# Values estimated by a neural network

With ML-r²SCAN, we obtain for CaPd2Ir in P63/mmc an enthalpy of formation of -0.4 eV per atom.